Surrogate-model predictions

According to ML-HSE06 hybrid DFT, the Mg_Ce–P_O center in cubic cerium(IV) oxide (remark: shallow levels aren't counted) has a transition level above valence band (+1/-1) of 2.46 eV.

At the estimated HSE06 hybrid DFT level, the C_Ga–Nᵢ center in zinc-blende gallium monoarsenide in F4̄3m (remark: shallow levels aren't counted) shows a transition level above valence band (+1/0) of 0.16 eV.

At the estimated HSE06 hybrid DFT level, the Si_Zr–Mnᵢ center in monoclinic zirconium oxide (remark: shallow levels aren't counted) shows a transition level above valence band (-1/-2) of 4.96 eV.

According to surrogate HSE06 hybrid DFT, the Se_C–Kᵢ center in diamond (carbon) (remark: shallow levels aren't counted) has a transition level above valence band (0/-1) of 4.84 eV.

According to ML-estimated HSE06 hybrid DFT, the Ti_Mo–Cuᵢ center in molybdenite (molybdenum(IV) sulfide) in P6₃/mmc (remark: shallow levels aren't counted) has a transition level above valence band (0/-1) of 0.2 eV.

According to estimated HSE06 hybrid DFT, the Crᵢ–Naᵢ center in ferroelectric orthorhombic hafnium dioxide (remark: shallow levels aren't counted) has a transition level above valence band (+1/0) of 4.77 eV.

According to ML-estimated HSE06 hybrid DFT, the B_Si–V_Si center in low quartz (silicon(IV) oxide) (remark: shallow levels aren't counted) has a transition level above valence band (-4/-5) of 6.28 eV.

According to ML-predicted HSE06 hybrid DFT, the Li_Si–Ti_Si center in β-trisilicon tetranitride (remark: shallow levels aren't counted) has a transition level above valence band (0/-1) of 0.82 eV.

At the ML-predicted HSE06 hybrid DFT level, the Ca_Sn–S_O center in rutile tin(IV) oxide in P4₂/mnm (remark: shallow levels aren't counted) shows a transition level above valence band (+2/0) of 1.79 eV.

At the ML-predicted HSE06 hybrid DFT level, the La_Ga–Gaᵢ center in α-gallium mononitride (remark: shallow levels aren't counted) shows a transition level above valence band (+1/-1) of 3.17 eV.

According to ML-estimated HSE06 hybrid DFT, the Hf_Al–La_Al center in w-aluminium nitride (remark: shallow levels aren't counted) has a transition level above valence band (+1/0) of 4.68 eV.

According to ML-HSE06 hybrid DFT, the B_C–Coᵢ center in 3C-carborundum in F4̄3m (remark: shallow levels aren't counted) has a transition level above valence band (+1/0) of 1.49 eV.

At the surrogate HSE06 hybrid DFT level, the V_Ga–Oᵢ center in monoclinic gallia (remark: shallow levels aren't counted) shows a transition level above valence band (+1/0) of 1.58 eV.

At the estimated HSE06 hybrid DFT level, the B_Ge–Mg_Ge center in rutile germanium oxide (remark: shallow levels aren't counted) shows a transition level above valence band (-2/-3) of 1.99 eV.

According to ML-predicted HSE06 hybrid DFT, C on O's site next to Fe on Hf's site in HfZrO4 in Pc (an ordered alloy) (remark: shallow levels aren't counted) has a transition level above valence band (+2/+1) of 3.19 eV.

At the estimated HSE06 hybrid DFT level, the C_Ti–Zn_Ti center in anatase (titanium(IV) oxide) (remark: shallow levels aren't counted) shows a transition level above valence band (0/-2) of 1.31 eV.